Surrogate-model predictions (not simulated directly)

crystal	symmetry	method	remark	result
Ba$_{16}$Mn$_{8}$O$_{25}$	P2, no. 3	ML-r²SCAN+U	-	estimated band gap 1.53 eV
a-Si$_{0.62}$B$_{0.32}$Al$_{0.06}$O$_{1.81}$	-	ML-r2SCAN meta-GGA	a learned potential made the glass	static dielectric constant 3.75
1L-PtTe$_{2}$ contacted by Co(0001)	-	ML-r²SCAN+rVV10 with HSE06 band edges	this method failed a lab check	electron injection barrier 0.92 eV
SrLaGaSnO$_{6}$	Pc, no. 7	ML-r2SCAN meta-GGA	-	average linear thermal expansion coefficient at 300 K 8.6 ppm/°C